Calculated results with some random noise added

- bixbyite yttrium(III) oxide, diffusion of O-site S via O vacancies, net charge 0: approximate r2SCAN (remark: At the highest saddle the closed shell isn't the lowest electronic state) migration barrier for 3D percolation 2.25 eV